Estimates, from a fitted model

compound | ML-estimated highest phonon frequency [cm⁻¹]
Zr2NiSb (space group P21/m, no. 11) = 250
Ho3TaSe2O4F2 = 730
thallium triiodide = 150
Hg0.87Cd0.13Se (space group F-43m) = 180
InTa3O9 = 910
Sr4Zr3MnO12 = 780
In3W(ClO2)3 = 850
Cs3F6In = 460
Cs2LiMn(BAs)6 = 1000
Rb3S2I5O7 = 1100
Cs2LiMn(ON)6 = 1700
Te2AuF = 240
KAgN2 = 1500
Sr4GaSiH7 = 1300
Rb2Sc0.99Si0.01AgF6 = 540
CaY2CuO5 = 700
SrSi(GeO3)3 = 1000
Sr3LuRe3H30 = 2100
Gd0.03Lu0.97H1.96O0.02 = 1200
Rb2KIn0.99Ce0.01F6 = 500
CdPr2S4 = 320
Ag2Te5 = 160
CuF8O2V2 = 1000
Cs2ReO3 = 710